Machine-learning estimates

| Formula | Space group | Case | Method | Remark | Result |
|---|---|---|---|---|---|
| BaAgSeF | P4/nmm | silver-on-barium antisite defect (Ag(Ba)), optimal growth conditions for forming the defect | ML-r2SCAN with HSE06 band edges | further charges may be stable | E_form (EF at midgap) 0.70 eV |
| ScSbS | C2/m | - | ML-HSE06 hybrid DFT | - | estimated energy band gap 0.00 eV |
| PbHg3S4 | I-42m | - | ML-r2SCANh | - | electronic contribution to the dielectric constant 8.2 |
| In0.125Ga0.875Sb/GaSb on InP(110) | - | - | ML-HSE06 + spin-orbit coupling | this method failed a lab check | VBO (first layer − the second layer) 0.07 eV |
| Ga2AsSe | R-3m | neutral vacant selenium site (Vac(Se)), selenium chemical potential at its upper limit | ML-r2SCAN meta-GGA | - | defect formation enthalpy ΔHf 2.47 eV |
| C2/m In2Ge2O7(010) on Fd-3m Ge(100) | - | - | ML-r2SCAN+rVV10 with HSE06 band edges | - | VBO (film − the substrate) -3.76 eV |
| Cs2TeOF4 | Cmcm | - | ML-r2SCAN meta-GGA | - | effective mass (holes) 20.7 m_e |
| Ce6P2TeS3 | C2/m | - | ML-HSE06 hybrid DFT | - | estimated energy band gap 0.00 eV |
| Cr12FeGa | Pmma | - | ML-r2SCAN meta-GGA | - | intraband plasma frequency 1.81 eV |
| GaAg5GeF15 | P21 | - | ML-PBEsol+U | - | electronic contribution to the dielectric constant 4.16 |
| Cu(001)/Sr-ended SrVO3(001) (cubic perovskite type) stack | - | - | ML-r2SCAN+rVV10 | this method failed a lab check | ideal work of separation 1.00 J/m^2 |
| Y2Ni3Ga | P63/mmc | - | ML-r2SCAN meta-GGA | - | shear modulus G 46.7 GPa |
| RbBS2O8 | P4/ncc | - | ML-r2SCAN meta-GGA | - | K0 25.4 GPa |
| β-Al0.5Ga1.5O3–β-Al0.75In0.5Ga0.75O3 heterointerface, strained to β-AlGaO3 (001) | - | - | an ML model of a dielectric-dependent hybrid + spin-orbit coupling | this method failed a lab check | CBO (second layer − the first layer) -0.48 eV |
| amorphous Ti81Y19 oxide | - | - | ML-r2SCAN+rVV10 | a learned potential made the glass | formation energy per atom -3.44 eV/atom |
| Au(001)/TiC(110) (rock salt type) stack | - | - | ML-r2SCAN+rVV10 | this method failed a lab check | ideal work of separation 2.89 J/m^2 |